Properties predicted by machine learning for materials that may not exist (not first-principles results):

Au5Sn on ZnTe(001)
functional: ML-r²SCAN with HSE06 band edges
remark: this method failed a lab check
Schottky barrier height for electrons: 1.24 eV

Te2Y5 (Cmcm, #63), (151) surface plane
functional: ML-r²SCAN+rVV10
work function Φ: 3.22 eV

SnSb2Te4(0001) [R-3m] on TiNb3O6(10-11) [R-3]
functional: ML-r²SCAN+rVV10
remark: this method failed a lab check
separation work: 0.48 J/m^2

Cr2F13GaSnZn (C2, #5)
functional: ML-r²SCAN+U
remark: without LO-TO splitting
ω_max(Γ): 602 cm^-1

Bi6F3InO12Sc2 (P-1, #2), (10-1) surface plane
functional: ML-r²SCAN+rVV10
IP: 5.37 eV

AgSe4TlZn2 (I-42m, #121), neutral Se-site vacancy (VSe), Se-rich regime
functional: ML-r²SCAN
formation energy E_f: 1.60 eV

β-Al1.25Ga0.75O3/β-Al0.5In0.25Ga1.25O3 heterojunction, coherently strained to (010)-oriented β-Ga2O3
functional: an ML model of a dielectric-dependent hybrid + spin-orbit coupling
remark: this method failed a lab check
VBM of the first layer relative to the second layer: -0.16 eV

ReRh2Th3 (P-3m1, #164)
functional: ML-r²SCAN
plasma energy ħω_p: 4.03 eV

BrFOSr2 (C2/m, #12)
functional: ML-r²SCAN
hole effective mass mp*: 11.8 m_0

B2DyFeIr2Os (P-3m1, #164)
functional: ML-r²SCAN
G: 110 GPa

AsKSn (P-1, #2)
functional: ML-r²SCAN
clamped-ion dielectric permittivity ε(∞): 9.0

Ca3O5Si2 (P21/m, #11)
functional: ML-r²SCAN+U
estimated electronic band gap: 0.74 eV